Surrogate-model predictions

AgGaS2(110) [I-42d] with a V(110) [Im-3m] overlayer | estimated r2SCAN+rVV10 (remark: this method failed a lab check: work of separation) | work of separation per unit area 3.03 J/m^2
Pd4Se(001) [P-42_1c] with a ZrB12(100) [Fm-3m] overlayer | estimated r2SCAN+rVV10 | work of separation per unit area 4.02 J/m^2
P6/mmm YCu5(0001) on Pnma SrCaSn(001) | estimated r2SCAN+rVV10 (remark: this method failed a lab check: work of separation) | work of separation per unit area 1.91 J/m^2
Pd3Te2(110) [Cmcm] with a Li(110) [Im-3m] overlayer | estimated r2SCAN+rVV10 | work of separation per unit area 2.16 J/m^2
P63/mmc Ti3Al(20-21) on P4/mmm FePt(001) | estimated r2SCAN+rVV10 | work of separation per unit area 5.74 J/m^2
HoTl(110) [Pm-3m] with a CoB(210) [Pnma] overlayer | estimated r2SCAN+rVV10 | work of separation per unit area 2.97 J/m^2
I4/mcm Ta2Ni(101) on P-6m2 MoC(11-20) | estimated r2SCAN+rVV10 | work of separation per unit area 5.14 J/m^2
NiSi(001) [Pnma] with an Ag(111) [Fm-3m] overlayer | estimated r2SCAN+rVV10 | work of separation per unit area 2.26 J/m^2
SrZrO3(010) [Pnma] with an Ag(111) [Fm-3m] overlayer | estimated r2SCAN+rVV10 (remark: this method failed a lab check: work of separation) | work of separation per unit area 0.89 J/m^2
BaSnF6(10-10) [R-3] with a ScAlO3(100) [Pnma] overlayer | estimated r2SCAN+rVV10 | work of separation per unit area 0.85 J/m^2
NbAs(103) [I4_1md] with a ZrGe(110) [Pnma] overlayer | estimated r2SCAN+rVV10 | work of separation per unit area 2.17 J/m^2
NiB(110) [Cmcm] with a TaSe3(001) [P2_1/m] overlayer | estimated r2SCAN+rVV10 | work of separation per unit area 1.4 J/m^2
ZnF2(110) [P4_2/mnm] with an YP(100) [Fm-3m] overlayer | estimated r2SCAN+rVV10 (remark: this method failed a lab check: work of separation) | work of separation per unit area 0.85 J/m^2
LaInO3(100) [Pnma] with a PbTe(110) [Fm-3m] overlayer | estimated r2SCAN+rVV10 | work of separation per unit area 0.62 J/m^2
Ce(001) deposited on orthorhombic perovskite-type CaZrO3(001) | estimated r2SCAN+rVV10 (remark: this method failed a lab check: a work of adhesion's change between two substrates) | interface separation energy 1.62 J/m^2
P63/mmc Zr(0001) on Immm LiC(011) | estimated r2SCAN+rVV10 (remark: this method failed a lab check: work of separation) | work of separation per unit area 1.85 J/m^2
ZrNi3(0001) [P6_3/mmc] with a WP2(111) [Cmc2_1] overlayer | estimated r2SCAN+rVV10 | work of separation per unit area 3.81 J/m^2
Fm-3m CoSi2(111) on P-3m1 Sc2C(0001) | estimated r2SCAN+rVV10 | work of separation per unit area 3.36 J/m^2
HoRh(110) [Pm-3m] with a Mo3Ga(110) [Pm-3n] overlayer | estimated r2SCAN+rVV10 | work of separation per unit area 3.81 J/m^2
Ir(111) deposited on C40-type NbSi2(11−21) | estimated r2SCAN+rVV10 (remark: this method has passed no lab check, and failed one on pairs that react) | interface separation energy 5 J/m^2
Dy2O3(110) [Ia-3] with an IrO2(100) [P4_2/mnm] overlayer | estimated r2SCAN+rVV10 (remark: this method failed a lab check: work of separation) | work of separation per unit area 2.06 J/m^2
NdOBr(001) [P4/nmm] with a ScS(100) [Fm-3m] overlayer | estimated r2SCAN+rVV10 (remark: this method failed a lab check: work of separation) | work of separation per unit area 0.38 J/m^2
HoMg(100) [Pm-3m] with a ZrB2(11-20) [P6/mmm] overlayer | estimated r2SCAN+rVV10 | work of separation per unit area 3.43 J/m^2
AlN(11-20) [P6_3mc] with a RhF3(01-12) [R-3c] overlayer | estimated r2SCAN+rVV10 | work of separation per unit area 2.59 J/m^2